Estimates, from a fitted model

For each compound: ML-estimated resistivity [μΩ cm]; ML-estimated energy of formation [eV/atom]; ML-estimated Debye temperature [K]; ML-estimated polycrystalline Young's modulus [gigapascals]
Al2Cr2C: 120 -0.19 579 240
CeMnSi4: 130 -0.50 456 200
Rh2.11Au1.89: 15 0.12 249 150
PrCu4Au: 33 -0.28 259 110
IrB: 34 -0.23 310 230
EuTe6: 120 -0.53 135 34
EuIr2Sb2: 140 -0.66 188 100
Mn3N: 160 -0.31 484 230
YIn2: 53 -0.56 230 80
Zr2V2C3: 45 -0.80 604 320
CaPrOs4Te12In: 350 -0.47 193 75
Ca6Al4Pt13: 33 -0.96 260 150
Ni2Ge: 38 -0.31 339 130
SrGaSb (P63/mmc, No. 194): 90 -0.70 231 62
EuCr2P2: 90 -0.83 324 120
SmNi2B2S: 64 -0.85 450 200
CuNi2Se2: 73 -0.30 257 90
Ce7Pt3 (P63mc): 240 -0.78 151 45
NaAl0.99Ca0.01Ge: 709 -0.28 280 53
Hf0.96Mn0.04: 54 -0.07 223 130
NbSiP: 120 -0.79 590 280
In0.3Ni0.7: 49 -0.15 302 140
Ni5SiB2: 42 -0.41 470 240
B2Ru5Sc: 67 -0.40 436 310
YGa4: 38 -0.47 292 90
Sm3InO (Pm-3m): 45 -1.54 260 110
Mn0.94Cr0.06As: 230 -0.31 300 100
Li16Ti6Si7: 160 -0.37 476 80
MgCuB4: 16 -0.16 807 280
Zr2GeC: 38 -0.96 471 230
ScPt3Sn: 100 -0.96 239 180
Ca2Ni6P5: 38 -0.79 420 180